Compound	Symmetry	Case	Theory	Remark	Result
Al3In3SiS8	No. 16	-	ML-r²SCAN and HSE06	-	low-frequency dielectric constant 19.5
Ru(0001) on KBr(001) (rock salt structure)	-	-	ML-r²SCAN+rVV10 with HSE06 band edges	-	electron Schottky barrier 2.16 eV
YCuZnTe3	R3m	-	ML-r²SCAN+rVV10	-	bulk modulus 49.9 GPa
Mo3MgY4O16	No. 13	-	ML-r²SCAN	-	bulk modulus 128 GPa
Ag2BaGeS4	No. 152	vacant Ag site	ML-DD-RSH-CAM	further charges may be stable	ε(0/-1) − Ev 0.20 eV
AlP(110) with a TiPt8 overlayer	-	-	ML-r²SCAN	-	interface energy per unit area -0.19 J m-2
HfNaKTe3	No. 15	-	ML-DD-RSH-CAM with spin-orbit coupling	-	estimated band gap 1.81 eV
Ir(111) on top of β-gallia-type Ga2O3(100)	-	-	ML-r²SCAN+rVV10 with HSE06 band edges	-	electron Schottky barrier 0.96 eV